ML estimates for real and hypothetical materials (not first-principles results)

formula & space group & case & functional & remark & result \\
\hline
AlSb$_{0.1875}$As$_{0.8125}$–AlSb$_{0.5625}$P$_{0.4375}$ heterointerface, strained to InP (001) & - & - & ML-HSE06 + SOC & this method failed a lab check & electron barrier from the first layer into the second 0.05 eV \\
Y2Rh3ZnGa4 & P-4m2 & - & ML-r²SCAN & - & plasma frequency 4.58 eV \\
UTe4Cl6 & P-1 & - & ML-r2SCAN+rVV10 & - & mean electron effective mass 4.9 m_e \\
sodium praseodymium selenide NaPrSe$_{2}$ & Fd-3m, no. 227 & vanadium incorporated on the Pr sublattice & ML-r2SCAN+rVV10 with HSE06 band edges & further charges may be stable; 4f levels left out & transition level above valence band (0/-1) 1.41 eV \\
BaO (100)/ZnSe (110) & - & - & ML-r2SCAN+rVV10 with HSE06 band edges & - & valence offset (film less substrate) 0.29 eV \\
La7ScB8Rh8N8 & Cm & - & ML-PBEsol + SOC & - & phonon-limited resistivity at 300 K 43.2 μΩ cm \\
a-SiO$_{2}$/a-HfO$_{2}$ heterostructure with a ternary oxide interlayer of 50 cation% Be and 50 cation% La at a cation sheet density of 3.6×10¹⁴ cm⁻² & - & - & ML-r²SCAN & a learned potential made the glass; this method failed a lab check; the HfO2 is largely crystalline & threshold shift -0.354 V \\
Mo$_{7}$Se$_{7}$S$_{8}$ & P4$_{1}$2$_{1}$2, no. 92 & (110) face, from the bulk band edges & ML-r²SCAN & - & ionization energy 5.25 eV \\
Mg$_{5}$SeO$_{4}$ & I4/mmm, no. 139 & - & ML-r²SCAN & - & static dielectric constant 13.7 \\
CdBiS$_{2}$Br & C2/m, no. 12 & - & ML-r²SCAN & without LO-TO splitting & highest zone-center phonon frequency 299 cm-1 \\
body-centered cubic titanium & - & dilute limit of Cu doping & ML-r²SCAN & - & heat of solution from its element 0.17 eV \\
americium technetium oxide AmTc$_{2}$O$_{8}$ & P-3m1, no. 164 & - & ML-r²SCAN & without LO-TO splitting & highest zone-center phonon frequency 948 cm-1 \\
amorphous In43Zn38Ga12Pt7 oxide & - & - & ML-r2SCAN+rVV10 & a learned potential made the glass & formation energy -1.74 eV/atom \\
intermetallic Mg$_{8}$ZnGa$_{2}$ & Immm, no. 71 & (001) face & ML-r²SCAN & - & surface energy 0.74 J/m2 \\
AlN (0001)A/K$_{2}$Te (110) & - & - & ML-r2SCAN+rVV10 with HSE06 band edges & - & valence offset (film less substrate) -1.13 eV \\
single-layer α-In$_{2}$Se$_{3}$ (octahedral In down) on a Pd (110) electrode & - & - & ML-r2SCAN+rVV10 with HSE06 band edges & this method failed a lab check & electron barrier -0.22 eV \\
In$_{0.8125}$Al$_{0.1875}$N–GaN heterointerface, strained to ZnO (10−10) & - & - & ML-HSE06 + SOC & this method failed a lab check & electron barrier from the first layer into the second 0.96 eV \\
AgNbSe2 & P4bm & - & ML-HSE & - & formation energy -0.69 eV/atom \\
Sn$_{2}$Fe$_{3}$Ti$_{5}$Ta$_{3}$O$_{26}$ & P4$_{2}$nm, no. 102 & - & ML-r²SCAN & - & estimated band gap 1.62 eV \\
RaBr$_{2}$F$_{8}$ & I-4, no. 82 & missing F atom & ML-r2SCAN with HSE06 band edges & further charges may be stable & transition level above valence band (0/-1) 3.18 eV \\
Y$_{6}$SbP$_{3}$Se$_{2}$ & C2/m, no. 12 & - & ML-GGA-PBEsol & - & shear modulus 54 GPa \\
intermetallic Ba$_{3}$Zn$_{2}$In$_{3}$ & C2/m, no. 12 & - & ML-r²SCAN & - & plasma frequency 3.09 eV \\
Fm-3m Pt(111) on Fm-3m BaO(100) & - & - & ML-r2SCAN+rVV10 with HSE06 band edges & this method failed a lab check & electron barrier 1.64 eV \\
sodium lithium strontium sulfide NaLiSrS$_{2}$ & P3m1, no. 156 & - & ML-r2SCAN+rVV10 & - & hole mass 1.45 m_e \\